| compound | space group | functional | unscreened Drude plasma frequency ħω_p [eV] |
|---|---|---|---|
| Sm3Sc3ZnCo | I4mm | ML-r2SCAN | 2.23 |
| MgRh2Pd10 intermetallic | Cmcm | ML-r2SCAN | 4.13 |
| Zr4RhMn2Al intermetallic | P4mm | ML-r2SCAN | 2.84 |
| Pd3PtIr4 intermetallic | Pm | ML-r2SCAN | 5.48 |
| YAuGa intermetallic | Pnma | ML-r2SCAN | 3.99 |
| V26Cu9Ni3Au | Imm2 | ML-r2SCAN | 2.03 |
| Zn3Cu4Si4Pt7Rh2 | Pm | ML-r2SCAN | 4.28 |
| Ca2LaMg4Ga2 intermetallic | C2/m | ML-r2SCAN | 2.99 |
| ZrHf4In3 intermetallic | P4_2/nmc | ML-r2SCAN | 3.15 |
| La2ScGa2Ni intermetallic | P-6m2 | ML-r2SCAN | 2.46 |
| Ba3Ni2Ga4 | C2/m | ML-r2SCAN | 2.83 |
| MgNiCu6 intermetallic | P4/mmm | ML-r2SCAN | 6.63 |
| nickel tin telluride NiSn2Te2 | Ibam | ML-r2SCAN | 2.47 |
| calcium copper phosphide CaCu5P2 | Immm | ML-r²SCAN+rVV10 | 4.78 |
| hafnium indium silicide Hf3In2Si4 | C2/m | ML-r2SCAN | 3.60 |
| Ta2Al3W intermetallic | R-3m | ML-r2SCAN | 4.02 |
| Ba6La4Mg5Sn5 intermetallic | Amm2 | ML-r2SCAN | 1.35 |
| Ca3LaYSc3Ga9Ge3 | Cmcm | ML-r2SCAN | 2.68 |
| nickel nitride Ni4N | I4/mmm | ML-r2SCAN | 3.60 |
| lanthanum rhodium selenide La5RhSe4 | I4/mmm | ML-r²SCAN+rVV10 | 3.23 |
| neodymium rhodium palladium carbide Nd2RhPdC | P4/mmm | ML-r2SCAN | 4.63 |
| SrIr2Si2 | I4/mmm | ML-r2SCAN | 4.19 |
| Sc3Zn3Sn5Pt8 intermetallic | P2_1 | ML-r2SCAN | 3.03 |
| LaAs5 | Cmmm | ML-r²SCAN+rVV10 | 4.53 |